Surrogate-model predictions

ML-HSE06 gives the nearest-neighbour configuration of the Ti-on-Ga substitution and substitutional Hf on the Ga site in wurtzite GaN (remark: shallow levels aren't counted) a (+2/+1) level measured from the valence band maximum of 2.32 eV. ML-HSE06 predicts that Te on the Si sublattice adjacent to the Ag_Si substitutional defect in diamond cubic Si (remark: shallow levels aren't counted) has a transition level above valence band (+1/0) of 0.41 eV. ML-estimated HSE06 gives interstitial F next to interstitial O in sapphire (Al2O3) (remark: shallow levels aren't counted) a position of the -1/-3 level above the VBM of 4.52 eV. ML-estimated HSE06 gives the Mn_Al-V_Al pair in wurtzite AlN (P63mc) (remark: shallow levels aren't counted) a transition level above valence band (-1/-2) of 2.49 eV. ML-estimated HSE06 predicts that a complex of Ti substituting for Mg and a Be atom at an interstitial site in rock-salt MgO (remark: shallow levels aren't counted) has a (+4/+3) level measured from the valence band maximum of 2.25 eV. ML-HSE06 predicts that substitutional Cd on the Hf sublattice beside substitutional Cd on the Hf sublattice in monoclinic HfO2 (remark: shallow levels aren't counted) has a thermodynamic charge transition level (+1/0) from the valence band of 0.27 eV. surrogate HSE06 predicts that the first-neighbour pair formed by the Nb-on-Al substitution and interstitial N in rhombohedral LaAlO3 (R-3c) (remark: shallow levels aren't counted) has a ε(+1/0) referenced to the valence band edge of 4 eV. ML-estimated HSE06 predicts that the Zr_Sc-Be_i complex in bixbyite Sc2O3 (remark: shallow levels aren't counted) has a +1/0 level relative to the VBM of 5.07 eV. ML-estimated HSE06 predicts that the 1NN complex of Cl at an interstitial site with substitutional Ba on the C site in diamond (C) (remark: shallow levels aren't counted) has a transition level for 0/-1 relative to the VBM of 2.55 eV. ML-HSE06 gives Zn substituting for Si next to a Cr atom at an interstitial site in β-Si3N4 (P63/m) (remark: shallow levels aren't counted) a position of the +2/+1 level above the VBM of 0.55 eV. surrogate HSE06 gives Ga on B's site next to a vacancy of B in cubic BN (remark: shallow levels aren't counted) a transition level above valence band (-2/-3) of 3.72 eV. estimated HSE06 gives a Zr_C substitution beside aluminum on the carbon site in 4H-SiC (remark: shallow levels aren't counted) a position of the +2/+1 level above the VBM of 0.84 eV. ML-estimated HSE06 gives the Sc_Ga-F_i pair in β-Ga2O3 (remark: shallow levels aren't counted) a ε(0/-1) referenced to the valence band edge of 1.26 eV. ML-predicted HSE06 predicts that Li on Sn's site next to Ta on Sn's site in rutile SnO2 (P42/mnm) (remark: shallow levels aren't counted) has a transition level for -1/-2 relative to the VBM of 1.37 eV. estimated HSE06 gives Te on the S sublattice with one Ni atom in an interstitial position as its nearest neighbour in molybdenite (MoS2) (P63/mmc) (remark: shallow levels aren't counted) a position of the +1/0 level above the VBM of 0.74 eV. surrogate HSE06 predicts that Ga on the Ti sublattice next to substitutional Se on the O site in rutile TiO2 (remark: shallow levels aren't counted) has a E(+3/+1) − E_VBM of 0.92 eV. estimated HSE06 predicts that a complex of B replacing a Zr atom and La in place of one Zr atom in monoclinic ZrO2 (remark: shallow levels aren't counted) has a location of ε(+2/+1) above the valence band edge of 0.17 eV. ML-estimated HSE06 gives Ag on Si's site next to As on Si's site in α-quartz SiO2 (remark: shallow levels aren't counted) a +1/0 charge-state transition energy above the VBM of 0.96 eV. estimated HSE06 gives the Ta_Si-V_Si complex in zinc-blende SiGe (an ordered alloy) (remark: shallow levels aren't counted) a +1/0 charge-state transition energy above the VBM of 0.07 eV. surrogate HSE06 gives As in place of one Hf atom paired with a vacancy on the Hf site in HfZrO4 (Pc) (an ordered alloy) (remark: shallow levels aren't counted) a (0/-3) level measured from the valence band maximum of 1.71 eV. ML-estimated HSE06 gives a nearest-neighbor pair of a nickel interstitial and germanium substituting for yttrium in bixbyite Y2O3 (remark: shallow levels aren't counted) a transition level above valence band (-1/-2) of 4.96 eV. estimated HSE06 gives F on As's site next to Si on As's site in zinc-blende GaAs (remark: shallow levels aren't counted) a ε(+1/-1) above the valence band maximum of 0.96 eV. ML-HSE06 predicts that a complex of W on the Cu site and interstitial Mn in cuprite Cu2O (remark: shallow levels aren't counted) has a transition level above valence band (+2/+1) of 0.62 eV.